Surrogate-model predictions

| crystal | symmetry | system | theory | result |
|---|---|---|---|---|
| 4H-SiC | - | complex of Ti in place of one Si atom and a Ni interstitial | estimated HSE06 | energy gain upon Ti_Si(0) + Ni_i(0) → Ti_Si–Ni_i(0) 0.55 eV |
| HfZrO4 | Pc | complex of substitutional Ca on the Hf sublattice and substitutional Y on the Zr sublattice, an ordered alloy | surrogate HSE06 | binding energy (positive if they attract) (Fermi level at the host's own trapped hole's level) 0.8 eV |
| beta-Ga2O3 | C2/m | substitutional Sn on the Ga site immediately neighbouring Sr substituting for Ga | ML-predicted HSE06 | binding energy when E_F lies at the host's own trapped hole's level -0.23 eV |
| polar orthorhombic HfO2 | - | complex of substitutional Be on the Hf sublattice and W on the Hf site | ML-estimated HSE06 | energy lowering upon pairing, Be_Hf(-2) + W_Hf(-1) → Be_Hf–W_Hf(-3) -0.07 eV |
| silicon | - | extra, interstitial nitrogen atom next to a Si_i interstitial | estimated HSE06 | binding energy (positive if they attract) (between neutral defects) 3.02 eV |